Machine-learning estimates, not calculations

* Ag₂BaSnS₄(001) [I222] with a Nb₃Ge(110) [Pm3̄n] overlayer: ML-estimated r²SCAN+rVV10 (remark: this method failed a lab check: work of separation) ideal work of separation 2.8 J/m^2
* CaPtF₆(011̄2) [R3̄] with a CrO₂(101) [P4₂/mnm] overlayer: ML-estimated r²SCAN+rVV10 (remark: this method failed a lab check: work of separation) ideal work of separation 1 J/m^2
* YOF(0001) [R3̄m] with a LaVO₄(001) [P2₁/c] overlayer: ML-estimated r²SCAN+rVV10 ideal work of separation 0.84 J/m^2
* Be(0001) on a baddeleyite-type ZrO₂(001) substrate: ML-estimated r²SCAN+rVV10 (remark: this method failed a lab check: a work of adhesion's change between two substrates) ideal work of separation 1.56 J/m^2
* ScB₂(101̄1) [P6/mmm] with a Cd(101̄0) [P6₃/mmc] overlayer: ML-estimated r²SCAN+rVV10 ideal work of separation 1.83 J/m^2
* NdHg(110) [Pm3̄m] with a Pd₇Se₂(001) [P2₁/c] overlayer: ML-estimated r²SCAN+rVV10 ideal work of separation 3.03 J/m^2
* FePt(101) [P4/mmm] with a V₃S(101) [I4̄2m] overlayer: ML-estimated r²SCAN+rVV10 ideal work of separation 3.67 J/m^2
* CdO(100) [Fm3̄m] with a V₂C(111) [Pbcn] overlayer: ML-estimated r²SCAN+rVV10 (remark: this method failed a lab check: work of separation) ideal work of separation 2.92 J/m^2